Properties predicted by machine learning for possibly hypothetical materials:

ML-r2SCAN run on BeAu on GaN(0001) finished: interface energy = 0.24 J/m²
ML-HSE06 + spin-orbit coupling run on Ge–Hg₀.₃₇₅Zn₀.₆₂₅S₀.₆₈₇₅Se₀.₂₅Te₀.₀₆₂₅ heterointerface, pseudomorphic on GaAs(001) (remark: this method failed a lab check) finished: conduction-band edge of Hg₀.₃₇₅Zn₀.₆₂₅S₀.₆₈₇₅Se₀.₂₅Te₀.₀₆₂₅ above that of Ge = -0.49 eV
ML-r²SCAN+rVV10 with HSE06 band edges run on Mg(0001)/monolayer SnSe contact (remark: this method failed a lab check) finished: Schottky barrier height for electrons = 0.47 eV
ML-r2SCAN run on Pd₈CrV₂ (#12) finished: plasma frequency = 2.34 eV
ML-r²SCAN+rVV10 run on NbSe₂/monolayer HfSe₂ contact finished: rigid work of separation = 0.26 J/m²
ML-r2SCAN run on TiZnCs₂O₄(100) slab (#82) finished: surface energy γ = 0.59 J/m²
ML-r²SCAN+U run on Ba3Er4Mg3Bi2O15 (Pmn21) (remark: 4f levels left out) finished: predicted bandgap = 2.58 eV
ML-r²SCAN+rVV10 run on SnPaI₆ (#12) finished: predicted bandgap = 0.93 eV
ML-r²SCANh run on Sr₄Cl₃OF₃ (#51) finished: high-frequency dielectric constant ε_∞ = 2.61
ML-r2SCAN run on GaLaGe (#194) finished: bulk elastic modulus = 73 GPa
ML-r²SCAN+rVV10 run on P₁₄H₁₁Cl₂N (#164) finished: hole effective mass m_h* = 2.83 m₀
ML-HSE06 run on Hf₄KO₇N (#84) finished: predicted bandgap = 4.92 eV
ML-PBEsol run on Ti3Cd3Sn4B6Pt8 (I-42m) finished: formation energy = -0.51 eV atom⁻¹
ML-r²SCANh run on hexagonal Al₂CaO₄ (remark: without LO-TO splitting) finished: maximum zone-center phonon frequency (no LO-TO splitting) = 939 cm⁻¹
ML-r²SCAN+rVV10 run on amorphous Al55Si27Zr18 oxide (remark: a learned potential made the glass) finished: Young's modulus = 118 GPa
ML-r²SCAN+rVV10 run on film of Rh(001) on IrO₂(110) (remark: this method failed a lab check) finished: reversible work per unit area to separate the interface into two free surfaces = 2.88 J/m²